Rough figures, taken from calculations and perturbed at random.

Our approximate HSE06 estimate of the migration barrier in all three dimensions for diffusion of interstitial Ga in cubic Y3Al5O12 (YAG) (Ia-3d, garnet, q = +1) is 0.7 eV.
As for Ru migration by the interstitial mechanism in Sc2O3 (Ia-3, bixbyite, charge +2) (remark: At the highest saddle the closed shell isn't the lowest electronic state; If the spin changes on the way, to 2 unpaired electrons, the barrier in r2SCAN could be as low as 3.01 eV; If the spin changes on the way, to 2 unpaired electrons, the barrier in HSE06 could be as low as 3.08 eV), the migration barrier in all three dimensions with approximate r2SCAN comes out at 3.23 eV.
The approximate r²SCAN with HSE06 band edges number for the p-type SBH of a CdSr/a-Al2O3 stack (remark: a learned potential made the glass; doubtful) is 5.09 eV.
For the solute-vacancy binding energy (positive = attractive) for the Au–vacancy pair moving on the Al sublattice in cubic Al (aluminum) (Fm-3m, fcc), the approximate r2SCAN value is about 0.24 eV.
In the case of dihafnium silicide/germanium(110), the p-type SBH from approximate r²SCAN with HSE06 band edges is 0.6 eV.
